At the ML-r2SCAN+rVV10 with HSE06 band edges level, Ir(100)/Ca2MgWO6(100) (Fm-3m) (remark: this method failed a lab check) shows an n-type SBH of 1.5 eV.
According to ML-r2SCAN+rVV10, amorphous Si95Cu5 oxynitride with 68% N (remark: a learned potential made the glass) has a modulus of elasticity of 199 GPa.
At the ML-DFT-r2SCAN level, an orthorhombic Rh2BeS4(120) slab (Pnma) shows an ionization energy of 5.6 eV.
According to ML-DFT-r2SCAN, orthorhombic ZnMgY3 (Cmcm) has a heat of formation of -0.2 eV atom⁻¹.